ML estimates for known or invented materials (not first-principles results):

With ML-HSE, we obtain for C on P's site in Be2Ge2As3P (C2) (remark: further charges may be stable) an E(0/-) - E_VBM of 0.0 eV.
With ML-HSE, we obtain for a substitutional W impurity at the Nb site in NbAu3Te4 (P-43m) (remark: further charges may be stable) an E(0/-) - E_VBM of 1.4 eV.